Machine-learning estimates.

At the ML-r2SCAN+rVV10 level, hexagonal Np3BrCl3 (P6_3/m) shows a cohesive energy of 4.63 eV/atom.
According to ML-DFT-r2SCAN, monoclinic intermetallic Hf6RhSn2 (Pm) has an elastic constant (C44) of 76.7 GPa.
According to ML-DFT-r2SCAN, KSnBi (P63mc) has a density of 5.31 g/cm³.
According to ML-DFT-r2SCAN, tetragonal La4Zn5Ga2CuGe2Rh12 (I4/mmm) has a lowest plasmon of 13.1 eV.
At the ML-DFT-r2SCAN level, orthorhombic EuAlPO (Fddd) shows a hole polaron mass of 6.8 m_e.
At the ML-r2SCAN+rVV10 with HSE06 band edges level, a TiTe2(0001) (P-3m1) contact on GeSe(100) (Pnma) (remark: this method failed a lab check) shows a hole barrier of 0.11 eV.
At the ML-r2SCAN shifted to the HSE06 gap level, monoclinic Cs2TeOF4 (Cm) shows a refractive index at long wavelengths of 1.589.
At the ML-r2SCAN and r2SCAN+rVV10 level, triclinic BaAg2GeSeO3 (P1) shows a birefringence of 0.145.
At the ML-r2SCAN+rVV10 level, orthorhombic barium mercury oxide Ba2HgO3 (Pnma) shows a vibrational free energy (600 K) of -153 meV/atom.
According to ML-DFT-r2SCAN, monoclinic strontium yttrium iron germanide SrY2Fe4Ge2 (C2/m) has a resistivity times mean free path along worst axis of 70 ×10⁻¹⁶ Ω m².
At the ML-DFT-r2SCAN level, orthorhombic molybdenum niobium nickel boride MoNbNi2B2 (Amm2) shows a transverse sound speed of 4.33 km/s.
At the ML-DFT-r2SCAN level, orthorhombic zirconium copper germanide Zr5Cu13Ge2 (Immm) shows a density of 8.23 g/cm³.